Estimated by a model fitted to DFT

At the surrogate HSE06 level, the complex formed by a substitutional In impurity at the Ga site and antisite As on the Ga sublattice in zinc-blende gallium arsenide [F-43m] (remark: shallow levels aren't counted) shows a transition level below conduction band (+2/+1) of 0.89 eV. At the surrogate HSE06 level, the complex formed by a substitutional W impurity at the Hf site and a substitutional Ni impurity at the Hf site in ferroelectric orthorhombic hafnia shows a binding energy (positive if they attract) (Fermi level at mid-gap) of 0.98 eV. According to ML-predicted HSE06, F on Si's site next to interstitial C in diamond cubic Si [Fd-3m] has a binding energy (positive if they attract) (F_Si(-1) + C_i(0) → F_Si–C_i(-1)) of 3.28 eV. According to ML-predicted HSE06, the complex formed by a substitutional Sc impurity at the C site and a substitutional Pt impurity at the Si site in 4H-silicon carbide [P6_3mc] (remark: shallow levels aren't counted) has a transition level above valence band (-1/-2) of 2.68 eV. According to ML-predicted HSE06, Li on Cd's site next to a vacancy of Cd in zinc-blende CdTe [F-43m] (remark: shallow levels aren't counted) has a transition level above valence band (0/-1) of 0.1 eV. According to ML-HSE06, the complex formed by a substitutional Sb impurity at the Ga site and a substitutional Al impurity at the Ga site in β-gallium(III) oxide [C2/m] has a binding energy (positive if they attract) (between neutral defects) of 0.04 eV. At the ML-HSE06 level, the complex formed by a substitutional S impurity at the O site and a substitutional C impurity at the O site in rhombohedral LAO [R-3c] shows a binding energy (positive if they attract) (C_O(+2) + S_O(0) → C_O–S_O(+2)) of 1.46 eV. At the estimated HSE06 level, the complex formed by a substitutional Na impurity at the Hf site and a substitutional Be impurity at the Zr site in ordered Hf0.5Zr0.5O2 [Pc] (chemically ordered alloy) shows a binding energy (positive if they attract) (Be_Zr(-2) + Na_Hf(-3) → Be_Zr–Na_Hf(-5)) of -0.5 eV. According to ML-estimated HSE06, W on Zr's site next to interstitial Li in monoclinic ZrO2 [P21/c] has a binding energy (positive if they attract) (W_Zr(+1) + Li_i(+1) → W_Zr–Li_i(+2)) of 0 eV. At the ML-predicted HSE06 level, the complex formed by a substitutional Si impurity at the In site and a substitutional As impurity at the In site in zinc-blende indium phosphide (remark: shallow levels aren't counted) shows a transition level above valence band (+3/+2) of 0.31 eV. At the estimated r2SCAN level, Ge_{i} diffusion in zinc-blende boron nitride (charge state 0) shows a migration barrier of 1.91 eV. At the estimated HSE06 level, the complex formed by a H interstitial and a substitutional As impurity at the S site in 2H-molybdenum disulphide [P6_3/mmc] shows a binding energy (positive if they attract) (Fermi level at the valence band's top) of 1.04 eV. At the ML-HSE06 level, the complex formed by a substitutional Zn impurity at the Al site and a substitutional Be impurity at the Al site in alpha-aluminum oxide [R-3c] shows a binding energy (positive if they attract) (Be_Al(+1) + Zn_Al(0) → Be_Al–Zn_Al(+1)) of 0.5 eV. At the surrogate r2SCAN level, Ta migration by the vacancy mechanism in BAs [F-43m] (zinc-blende, on B's site, paired with a vacancy of B, charge 0) shows a migration barrier of 3.61 eV. According to ML-estimated r2SCAN, As migration by the vacancy mechanism in GaP [F-43m] (zinc-blende, on P's site, paired with a vacancy of P, charge +3) has a migration barrier of 2.34 eV. According to ML-estimated HSE06, the complex formed by a Fe interstitial and a substitutional P impurity at the Sn site in rutile tin dioxide has a binding energy (positive if they attract) (P_Sn(+1) + Fe_i(+1) → P_Sn–Fe_i(+2)) of 0.19 eV. According to ML-estimated HSE06, I_{i} diffusion in orthorhombic disilicon dinitride oxide (charge state +1) has a migration barrier of 0.79 eV. At the ML-predicted HSE06 level, the complex formed by a substitutional Cd impurity at the Y site and a substitutional C impurity at the Y site in cubic yttria [Ia-3] (remark: shallow levels aren't counted) shows a transition level below conduction band (-2/-4) of 0.76 eV. At the ML-estimated HSE06 level, the complex formed by a Mn interstitial and a substitutional Mg impurity at the Sn site in romarchite (tin monoxide) (remark: shallow levels aren't counted) shows a transition level above valence band (+1/0) of 0.52 eV. At the estimated HSE06 level, the complex formed by a N vacancy and a substitutional Hf impurity at the Si site in β-silicon nitride (remark: shallow levels aren't counted) shows a transition level above valence band (-1/-2) of 4.34 eV. According to surrogate HSE06, Ge on C's site next to In on C's site in C [Fd-3m] has a binding energy (positive if they attract) (Ge_C(0) + In_C(-1) → Ge_C–In_C(-1)) of -2.79 eV. At the surrogate HSE06 level, the complex formed by a substitutional C impurity at the La site and a substitutional As impurity at the O site in A-type lanthana shows a binding energy (positive if they attract) (between neutral defects) of 4.44 eV. At the ML-predicted r2SCAN level, vacancy-assisted diffusion of substitutional I on Si sites in fluorite-type cobalt disilicide shows a migration barrier of 2.06 eV. According to ML-estimated HSE06, the complex formed by a N interstitial and a substitutional Zn impurity in diamond-cubic germanium [Fd-3m] has a binding energy (positive if they attract) (between neutral defects) of 1.35 eV.